Q: What does ML-r2SCAN give for CaAg2ZrS4 (space group I-42m)?
A: The largest longitudinal g is 222 mV m/N.

Task: estimate the ML-r2SCAN result for Sc<sub>5</sub>Ir<sub>4</sub>Zn (space group P4/mmm) (remark: probably metallic, and in good metals electrons carry most of the heat).
Answer: minimum lattice thermal conductivity 0.88 W/(m K)